{"compound": "non-crystalline 51ZrO2-19SiO2-16TiO2-14SrO (mol%)", "method": "ML-r2SCAN+rVV10", "remark": "a learned potential made the glass", "density [g/cm³]": 4.47}
{"compound": "Ge14H18Cl4MoN2", "space_group": "C2/m", "method": "ML-r2SCAN+rVV10", "hole mass [m_e]": 3.6}
{"compound": "ordered Zn0.8Cd0.2Cu", "space_group": "P4/mmm, tetragonal", "system": "(111) face", "method": "ML-r²SCAN", "work function [eV]": 4.47}
{"compound": "CaBiAsTe", "space_group": "P4/mmm, tetragonal", "method": "ML-r2SCAN+rVV10", "formation energy [eV/atom]": -0.81}